Machine-learning estimates, not calculations

With ML-predicted HSE06, we obtain for the indium-molybdenum pair (InAl–MoAl) in α-Al₂O₃ (remark: shallow levels aren't counted) a (-3/-2) triple acceptor level below the conduction band of 0.29 eV.